{"compound": "Ni2Cu3", "space_group": "R-3m", "method": "ML-r2SCAN meta-GGA", "G [GPa]": 75}
{"compound": "Ba2YGaTe5", "space_group": "Cmc21", "system": "bismuth at the gallium position, at the allowed chemical potentials that minimize its formation energy", "method": "ML-r2SCAN+rVV10 with HSE06 band edges", "remark": "further charges may be stable", "E_form (EF at midgap) [eV]": 0.33}
{"compound": "CaSe(100)/CuInSe2(103) interface, coincidence cell 2", "method": "ML-r2SCAN+rVV10 with HSE06 band edges", "valence-band offset (CaSe minus CuInSe2) [eV]": -0.63}
{"compound": "Tb5Tl3", "space_group": "I4/mcm", "system": "interstitial thallium diffusion, path: the easiest", "method": "ML-r2SCAN on a learned potential's paths", "migration barrier [eV]": 0.62}
{"compound": "amorphous In63Zn26Al11 oxide", "method": "ML-r2SCAN meta-GGA", "remark": "a learned potential made the glass", "zero-frequency dielectric constant": 14.7}
{"compound": "Au3GaO4", "space_group": "Cmmm", "method": "ML-r2SCAN meta-GGA", "incompressibility [GPa]": 149}
{"compound": "CaSc2O4(001)/AgAlTe2(101) interface", "method": "ML-r2SCAN+rVV10 with HSE06 band edges", "valence-band offset (CaSc2O4 minus AgAlTe2) [eV]": -2.54}
{"compound": "carbon", "space_group": "P63/mmc", "system": "dilute Pt impurity", "method": "ML-r2SCAN+rVV10", "solution enthalpy referenced to the pure solute element [eV]": 5.94}
{"compound": "P63/mmc Na3As(0001) on R-3m CaCN2(01-12)", "method": "ML-r2SCAN+rVV10", "remark": "this method failed a lab check", "W_sep [J m-2]": 0.41}
{"compound": "AlSb/In0.5Ga0.5As0.875Sb0.125 on In0.25Al0.75Sb(001)", "method": "ML-HSE06+SOC", "remark": "this method failed a lab check", "valence-band offset (AlSb minus In0.5Ga0.5As0.875Sb0.125) [eV]": -0.21}
{"compound": "Ta2Al3As (001) surface", "space_group": "P4/nmm", "method": "ML-BEEF-vdW, on RPBE's structures", "O adsorption energy (BEEF-vdW) [eV]": -0.13}
{"compound": "Rb2SiTe3 (100) surface", "space_group": "C2/m", "method": "ML-r2SCAN+rVV10", "surface energy [J m-2]": 0.22}
{"compound": "zinc monoxide", "space_group": "P63mc", "system": "tin at the zinc position, at the allowed chemical potentials that minimize its formation energy", "method": "ML-r2SCAN with HSE06 band edges", "remark": "further charges may be stable", "E_form (EF at midgap) [eV]": -0.63}
{"compound": "amorphous Ta0.8Zn0.2O2.2 on a Si substrate", "method": "ML-r2SCAN with hybrid band edges", "remark": "a learned potential made the glass; this method failed a lab check", "conduction-band offset (Ta0.8Zn0.2O2.2 minus Si) [eV]": 0.74}
{"compound": "YIr2Ge2 (101) surface", "space_group": "I4/mmm", "method": "ML-r2SCAN meta-GGA", "WF [eV]": 4.03}
{"compound": "selenium(II) chloride (011) surface", "space_group": "Pmc21", "system": "from the bulk band edges", "method": "ML-r2SCAN+rVV10", "ionization potential (IP) [eV]": 6.57}